Rough figures, taken from calculations and perturbed at random

Q: What does approximate HSE give for a complex of the C self-interstitial and P substituting for C in 4H-SiC (remark: P_C–C_i(0) is lower with its parts further apart)?
A: The (0/−) defect level above the top of the valence band is 2.13 eV.

Task: estimate the approximate HSE result for a complex of Sr substituting for Hf and Si substituting for Hf in monoclinic HfO₂.
Answer: binding energy E_b for Si_Hf⁰ + Sr_Hf²⁻ → (Si_Hf-Sr_Hf)²⁻ (energy cost of separating the pair) 1.08 eV